amorphous SiO2/HfO2 with an oxide layer of 50% P and 50% Ta
functional: ML-r²SCAN
remark: a learned potential made the glass; this method failed a lab check; the HfO2 is largely crystalline
threshold shift: -0.42 V

amorphous SiO2–HfO2 dielectric stack incorporating a layer of Zr–Pm–O with cation fractions of 75% Zr and 25% Pm
functional: ML-r²SCAN
remark: a learned potential made the glass; this method failed a lab check; the HfO2 is largely crystalline
threshold shift: -0.21 V

amorphous SiO2–HfO2 dielectric stack incorporating a layer of Ac–Nb–O with cation fractions of 50% Ac and 50% Nb
functional: ML-r²SCAN
remark: a learned potential made the glass; this method failed a lab check; the HfO2 is largely crystalline
threshold shift: -0.39 V

amorphous SiO2–HfO2 dielectric stack incorporating a layer of Ho–Ti–O with cation fractions of 75% Ho and 25% Ti
functional: ML-r²SCAN
remark: a learned potential made the glass; this method failed a lab check; the HfO2 is largely crystalline
threshold shift: -0.25 V

amorphous SiO2/HfO2 with an oxide layer of 75% Li and 25% Sn
functional: ML-r²SCAN
remark: a learned potential made the glass; this method failed a lab check; the HfO2 is largely crystalline
threshold shift: -0.71 V

amorphous SiO2–HfO2 dielectric stack whose aluminum oxide interlayer contains 3.6×10¹⁴ cations per square centimetre
functional: ML-r²SCAN
remark: a learned potential made the glass; this method failed a lab check; the HfO2 is largely crystalline
threshold shift: 0.20 V

amorphous SiO2–HfO2 dielectric stack incorporating a layer of Cs–Tm–O with cation fractions of 50% Cs and 50% Tm
functional: ML-r²SCAN
remark: a learned potential made the glass; this method failed a lab check; the HfO2 is largely crystalline
threshold shift: -1.11 V

amorphous SiO2–HfO2 dielectric stack incorporating a layer of Ti–Pb–O with cation fractions of 75% Ti and 25% Pb
functional: ML-r²SCAN
remark: a learned potential made the glass; this method failed a lab check; the HfO2 is largely crystalline
threshold shift: -0.30 V

amorphous SiO2/HfO2 with an oxide layer of 50% In and 50% Ra
functional: ML-r²SCAN
remark: a learned potential made the glass; this method failed a lab check; the HfO2 is largely crystalline
threshold shift: -0.83 V

amorphous SiO2–HfO2 dielectric stack incorporating a layer of Sr–Ce–O with cation fractions of 75% Sr and 25% Ce
functional: ML-r²SCAN
remark: a learned potential made the glass; this method failed a lab check; the HfO2 is largely crystalline
threshold shift: -0.91 V

amorphous SiO2–HfO2 dielectric stack incorporating a layer of Pa–Sr–O with cation fractions of 75% Pa and 25% Sr
functional: ML-r²SCAN
remark: a learned potential made the glass; this method failed a lab check; the HfO2 is largely crystalline
threshold shift: -0.37 V

amorphous SiO2–HfO2 dielectric stack incorporating a layer of Be–Ge–O with cation fractions of 75% Be and 25% Ge
functional: ML-r²SCAN
remark: a learned potential made the glass; this method failed a lab check; the HfO2 is largely crystalline
threshold shift: 0.13 V

amorphous SiO2–HfO2 dielectric stack whose B–Ca–O interlayer contains 10.9×10¹⁴ cations per square centimetre (50% B and 50% Ca)
functional: ML-r²SCAN
remark: a learned potential made the glass; this method failed a lab check; the HfO2 is largely crystalline
threshold shift: -0.60 V

amorphous SiO2–HfO2 dielectric stack incorporating a layer of W–Sn–O with cation fractions of 75% W and 25% Sn
functional: ML-r²SCAN
remark: a learned potential made the glass; this method failed a lab check; the HfO2 is largely crystalline
threshold shift: -0.25 V

amorphous SiO2–HfO2 dielectric stack incorporating a layer of Po–Sr–O with cation fractions of 75% Po and 25% Sr
functional: ML-r²SCAN
remark: a learned potential made the glass; this method failed a lab check; the HfO2 is largely crystalline
threshold shift: -0.94 V

amorphous SiO2–HfO2 dielectric stack incorporating a layer of Gd–Mo–O with cation fractions of 75% Gd and 25% Mo
functional: ML-r²SCAN
remark: a learned potential made the glass; this method failed a lab check; the HfO2 is largely crystalline
threshold shift: -0.34 V

amorphous SiO2–HfO2 dielectric stack incorporating a layer of Sn–Pr–O with cation fractions of 75% Sn and 25% Pr
functional: ML-r²SCAN
remark: a learned potential made the glass; this method failed a lab check; the HfO2 is largely crystalline
threshold shift: -0.18 V

amorphous SiO2–HfO2 dielectric stack incorporating a layer of Sn–B–O with cation fractions of 75% Sn and 25% B
functional: ML-r²SCAN
remark: a learned potential made the glass; this method failed a lab check; the HfO2 is largely crystalline
threshold shift: -0.04 V

amorphous SiO2–HfO2 dielectric stack whose yttrium oxide interlayer contains 3.6×10¹⁴ cations per square centimetre
functional: ML-r²SCAN
remark: a learned potential made the glass; this method failed a lab check; the HfO2 is largely crystalline
threshold shift: -0.39 V

amorphous SiO2/HfO2 with an oxide layer of 50% Sm and 50% Sr
functional: ML-r²SCAN
remark: a learned potential made the glass; this method failed a lab check; the HfO2 is largely crystalline
threshold shift: -0.89 V

amorphous SiO2–HfO2 dielectric stack incorporating a layer of Lu–Eu–O with cation fractions of 75% Lu and 25% Eu
functional: ML-r²SCAN
remark: a learned potential made the glass; this method failed a lab check; the HfO2 is largely crystalline
threshold shift: -0.30 V

amorphous SiO2–HfO2 dielectric stack incorporating a layer of Lu–Sm–O with cation fractions of 50% Lu and 50% Sm
functional: ML-r²SCAN
remark: a learned potential made the glass; this method failed a lab check; the HfO2 is largely crystalline
threshold shift: -0.37 V

amorphous SiO2–HfO2 dielectric stack incorporating a layer of Y–Rb–O with cation fractions of 75% Y and 25% Rb
functional: ML-r²SCAN
remark: a learned potential made the glass; this method failed a lab check; the HfO2 is largely crystalline
threshold shift: -0.87 V

amorphous SiO2–HfO2 dielectric stack incorporating a layer of U–Zr–O with cation fractions of 50% U and 50% Zr
functional: ML-r²SCAN
remark: a learned potential made the glass; this method failed a lab check; the HfO2 is largely crystalline
threshold shift: -0.17 V